Q: What does ML-r2SCAN+U give for Cl$_{4}$NiSn in No. 2?
A: The CBM effective mass is 5.5 m_e.

Task: estimate the ML-r2SCAN+U+rVV10 result for Cu$_{3}$F$_{14}$GeNi$_{2}$ in No. 8.
Answer: CBM effective mass 15.7 m_e

Task: estimate the ML-r2SCAN+rVV10 result for GaN$_{4}$PSr$_{2}$ in No. 7.
Answer: CBM effective mass 0.41 m_e

Q: What does ML-r2SCAN+U give for Sr6Ta2VSn2O15 in P21/c?
A: The CBM effective mass is 1.11 m_e.

Q: What does ML-DFT (r2SCAN) give for KLiNd2W4O16 in C2/c?
A: The CBM effective mass is 6.8 m_e.

Task: estimate the ML-r2SCAN+rVV10 result for C$_{6}$H$_{8}$CaCl$_{2}$N$_{2}$ in No. 11.
Answer: CBM effective mass 4.2 m_e

Q: What does ML-DFT (r2SCAN) give for BGaMgO$_{4}$ in No. 62?
A: The CBM effective mass is 0.43 m_e.

Task: estimate the ML-r2SCAN+U result for Mo$_{7}$O$_{38}$P$_{7}$Sc$_{2}$ in No. 59.
Answer: CBM effective mass 7.2 m_e

Q: What does ML-DFT (r2SCAN) give for HfMn$_{2}$Se$_{4}$ in No. 91?
A: The CBM effective mass is 0.45 m_e.

Task: estimate the ML-r2SCAN+rVV10 result for Na$_{2}$PuSbTe$_{4}$ in No. 10.
Answer: CBM effective mass 11.2 m_e

Task: estimate the ML-r2SCAN+rVV10 result for Cr$_{2}$Cs$_{3}$I$_{9}$ in No. 194.
Answer: CBM effective mass 2.56 m_e

Task: estimate the ML-DFT (r2SCAN) result for Cs$_{3}$HO$_{8}$S$_{2}$ in No. 12.
Answer: CBM effective mass 0.49 m_e

Q: What does ML-r2SCAN+U give for Cl$_{2}$CrF$_{8}$NpRb$_{2}$ in No. 14?
A: The CBM effective mass is 25.5 m_e.

Q: What does ML-r2SCAN+rVV10 give for GeRbS$_{3}$Y in No. 11?
A: The CBM effective mass is 0.49 m_e.

Task: estimate the ML-r2SCAN+rVV10 result for N$_{4}$O$_{14}$SnTi$_{3}$ in No. 71.
Answer: CBM effective mass 4.0 m_e

Q: What does ML-DFT (r2SCAN) give for Ba2MoO5 in I4mm?
A: The CBM effective mass is 3.0 m_e.

Task: estimate the ML-r2SCAN+U result for CrFO$_{4}$Y in No. 14.
Answer: CBM effective mass 5.0 m_e

Task: estimate the ML-r2SCAN+rVV10 result for CsMoO2F3 in Imma.
Answer: CBM effective mass 4.9 m_e

Task: estimate the ML-DFT (r2SCAN) result for AsO$_{5}$Pa in No. 15.
Answer: CBM effective mass 29 m_e

Q: What does ML-r2SCAN+U+rVV10 give for Br$_{6}$CsMo in No. 160?
A: The CBM effective mass is 1.81 m_e.

Task: estimate the ML-r2SCAN+rVV10 result for In$_{17}$NbS$_{13}$Te$_{14}$ in No. 2.
Answer: CBM effective mass 0.56 m_e

Q: What does ML-DFT (r2SCAN) give for strontium chlorate in No. 43?
A: The CBM effective mass is 3.6 m_e.

Task: estimate the ML-r2SCAN+U+rVV10 result for Cs3CoCl5 in Pnma.
Answer: CBM effective mass 48 m_e

Task: estimate the ML-r2SCAN+rVV10 result for Rb2LiMn3I8 in R3m.
Answer: CBM effective mass 2.75 m_e